At the ML-DFT-r2SCAN level, scandium sesquitelluride (P2₁/m) shows a clamped-ion permittivity ε_∞ computed with the r2SCAN functional of 10.6.